Values estimated by a neural network for real and hypothetical materials (not first-principles results):

Formula  Space group  Case  Theory  VBM depth below vacuum [eV]
Tl7Fe9O18  P-1  (001) surface  ML-r2SCAN+U+rVV10  4.87
Na3IrCl6  P21/c  (010) surface  ML-DFT-r2SCAN  6.04
rhombohedral CaTi(BO3)2  R-3, #148  (21-31) facet  ML-DFT-r2SCAN  6.86
MoWO6  Fd-3m  (211) surface  ML-r2SCAN+U  8.18
monoclinic BeCdIn6Ga2O14  P21/c, #14  (001) facet  ML-DFT-r2SCAN  6.46
trigonal KAl(SeO4)2  P-3m1, #164  (0001) facet  ML-DFT-r2SCAN  6.29
orthorhombic CsSeF5  Pbcm, #57  (010) facet  ML-r2SCAN+rVV10  7.81
monoclinic AgTaO3  P21/c, #14  (11-1) facet  ML-r2SCAN+U+rVV10  6.42
orthorhombic AlPoCl  Pnma, #62  (010) facet  ML-r2SCAN+rVV10  6.30
monoclinic SbO(PO4)  C2/m, #12  (001) facet  ML-DFT-r2SCAN  7.84
tetragonal LaSbO4  I41/a, #88  (110) facet  ML-DFT-r2SCAN  6.47
tetragonal CuAg3P2Se2  P-4m2, #115  (113) facet  ML-DFT-r2SCAN  5.12
SZrF2  Pca21  (100) surface  ML-r2SCAN+rVV10  7.19
orthorhombic Mg2Be2TeS3  Pmn21, #31  (010) facet  ML-r2SCAN+rVV10  6.17
Ge2BrCl3  C2/m  (131) surface  ML-r2SCAN+rVV10  6.56
tetragonal Li4SiTe4  P-421c, #114  (101) facet  ML-DFT-r2SCAN  5.00
tetragonal CdAl2S4  I-42m, #121  (102) facet  ML-r2SCAN+rVV10  6.72
tetragonal Gd4GaS3Cl9  P-4m2, #115  (103) facet  ML-r2SCAN+D4  6.70
rhombohedral LiPO2  R-3m, #166  (10-11) facet  ML-r2SCAN+rVV10  5.16
monoclinic PdP2  P21/c, #14  (011) facet  ML-DFT-r2SCAN  5.31
RuMnO(AsO4)  P-1  (001) surface  ML-r2SCAN+U  5.46
orthorhombic Cd2GaO2(BO3)  Pbam, #55  (011) facet  ML-DFT-r2SCAN  6.04
monoclinic K3SiSe3  C2/m, #12  (131) facet  ML-DFT-r2SCAN  3.91
CaGa2O4  P2/m  (100) surface  ML-DFT-r2SCAN  5.19